Output of a DFT surrogate for materials that may not exist (not first-principles results)

| crystal | case | functional | remark | result |
|---|---|---|---|---|
| chalcopyrite AgInTe₂ | Te-site vacancy, defect formation energy minimized over growth conditions | ML-r²SCAN+rVV10 with HSE06 band edges | further charges may be stable | formation energy ΔEf with the Fermi level at the center of the bandgap 1.74 eV |
| crystalline Ti on amorphous ZrO2 with 2 O/nm² between them | - | ML-r2SCAN meta-GGA | a learned potential made the glass; this method failed a lab check | effective work function (EWF) 3.52 eV |